Within ML-DFT (r2SCAN), WPdPt2 (space group P4/mmm) is found to have an estimated band gap E_g of 0.00 eV.

Hf2Ta6C7 (space group P4332) was studied in ML-DFT (r2SCAN), where its ħω_p equals 2.87 eV.